Machine-learning estimates (not simulated directly):

- ReOs<sub>3</sub>Pt<sub>3</sub> (P6<sub>3</sub>/m), (12-30) slab: ML-r2SCAN work function 5.24 eV
- BePt4S5 (P-31m), interstitial S: ML-HSE06 (remark: further charges may be stable) trap level E<sub>t</sub> − E<sub>v</sub> (+/0) 0.50 eV
- amorphous Nb57As21Ge18W4 oxide: ML-r2SCAN+rVV10 (remark: a learned potential made the glass) per-atom formation energy -2.37 eV per atom
- YMg<sub>2</sub>O<sub>2</sub>(PO<sub>4</sub>) (Cmcm), (100) slab, from the bulk band edges: ML-r2SCAN ionization potential 6.52 eV
- interface of InSb with Al<sub>x</sub>Ga<sub>1−x</sub>As (x = 0.1875), coherently strained to (001)-oriented ZnSe: ML-HSE06+SOC (remark: this method failed a lab check) conduction-band edge of Al<sub>0.1875</sub>Ga<sub>0.8125</sub>As above that of InSb 0.45 eV
- ThSc<sub>5</sub>Fe<sub>2</sub>Ag<sub>3</sub> (Cmme): ML-r2SCAN room-temperature resistivity 59 uOhm cm
- Sn2AlP (I-42d): ML-r2SCAN+rVV10 modulus of rigidity 32.0 GPa
- interface of Ge<sub>1−x</sub>Sn<sub>x</sub> (x = 0.09375) with Ge<sub>1−x</sub>Sn<sub>x</sub> (x = 0.03125), coherently strained to (001)-oriented Si<sub>0.59375</sub>Ge<sub>0.40625</sub>: ML-HSE06+SOC (remark: this method failed a lab check) conduction-band edge of Ge<sub>0.96875</sub>Sn<sub>0.03125</sub> above that of Ge<sub>0.90625</sub>Sn<sub>0.09375</sub> 0.05 eV
- CuGa<sub>2</sub>VN<sub>4</sub> (I-42m), at 300 K: ML-r2SCAN κ<sub>L</sub> (isotopically pure) 35 W m-1 K-1
- PbGd<sub>2</sub>F<sub>8</sub> (C2/m), (20-1) slab: ML-r2SCAN surface energy 0.48 J/m2
- Na<sub>2</sub>Se<sub>2</sub>O<sub>7</sub> (Fmm2): ML-r2SCAN+rVV10 B<sub>0</sub> 37.0 GPa
- Mn<sub>2</sub>VZn<sub>3</sub>Ir (Pmn2<sub>1</sub>), (010) slab: ML-r2SCAN surface energy 1.57 J/m2
- CaPdO(AsO<sub>4</sub>) (P-1): ML-r2SCAN predicted bandgap 0.18 eV
- Sn-W-Ge-Al-O glass (cation ratio Sn:W:Ge:Al = 36:29:26:9): ML-r2SCAN (remark: a learned potential made the glass) static k value 9.9
- Ru<sub>3</sub>Sb on amorphous HfO<sub>2</sub>: ML-r2SCAN (remark: a learned potential made the glass; this method failed a lab check) effective work function of the metal on the dielectric 4.50 eV
- amorphous Hf97Na3 oxide: ML-r2SCAN+rVV10 (remark: a learned potential made the glass) Young's modulus 148 GPa
- Mn<sub>3</sub>Ni<sub>24</sub>Ge<sub>5</sub> (Pm-3m): ML-r2SCAN modulus of rigidity 93 GPa
- ZrP<sub>2</sub>O<sub>7</sub> (P6<sub>3</sub>/m): ML-r2SCAN electron band mass 1.41 mₑ
- TiNi/CdS(0001) interface: ML-r2SCAN areal energy density of the interface -0.79 J/m2
- CaPb4S5 (Cmce): ML-r2SCAN+rVV10 B<sub>0</sub> 60 GPa
- BaCo2Al3 (Cmcm), (131) surface: ML-r2SCAN+rVV10 work function 3.34 eV
- P13H8Cl4N2 (P-1): ML-r2SCAN+rVV10 hole mass 5.5 mₑ
- Zn-Sc-Zr-Si-O glass (cation ratio Zn:Sc:Zr:Si = 50:24:16:10): ML-r2SCAN (remark: a learned potential made the glass) static k value 15.8
- Ba<sub>3</sub>Ra<sub>2</sub>SrO<sub>6</sub> (R3): ML-HSE06 predicted bandgap 3.59 eV